formula & space group & case & theory & remark & E(+/0) - E_VBM [eV] \\
\hline
Sr6Y2Ga4O15 & C2, monoclinic & Dy_Sr & ML-DD-RSH-CAM & further charges may be stable; 4f levels left out & 6.37 \\
HgCdTeS & R3m, rhombohedral & H_i & ML-HSE06 hybrid DFT & further charges may be stable & 0.38 \\
magnesium telluride & P6_3mc, hexagonal & F_Te & ML-HSE06 hybrid DFT & further charges may be stable & 2.44 \\
hafnium oxide & P2_1/c, monoclinic & Nb_Hf & ML-r2SCAN meta-GGA & further charges may be stable & 3.59 \\
orthorhombic tantalum(V) nitride & - & V_Ta & ML-r2SCAN with HSE06 band edges & further charges may be stable & 1.19 \\
ScGa7N8 & Cm, monoclinic & C_N & ML-HSE06 hybrid DFT & further charges may be stable & 0.36 \\
palladium diphosphide & C2/c, monoclinic & S_P & ML-r2SCAN with HSE06 band edges & further charges may be stable & 1.00 \\
Sr2Si3Ru2O16 & P-4, tetragonal & V_Si & ML-HSE06 hybrid DFT & further charges may be stable & 1.41 \\
Zn4Te3S & Pmn2_1, orthorhombic & I_Te & ML-HSE06 hybrid DFT & further charges may be stable & 2.29 \\
Ba2Y2O5 & C2/m & Zr on Y's site & ML-HSE06 hybrid DFT & further charges may be stable & 4.35 \\
Ca2ZrTiSi2O10 & P-1, triclinic & Nb_Ti & ML-HSE06 hybrid DFT & further charges may be stable & 3.94 \\
GeSb4S7 & P-3m1, trigonal & F_S & ML-HSE06 hybrid DFT & further charges may be stable & 0.89 \\